A fitted model's guesses for materials that may not exist (not simulated directly).

With ML-DFT (r2SCAN), we obtain for Pd6Ni4Te (#123) a reflectivity at 550 nm of 62.3 %.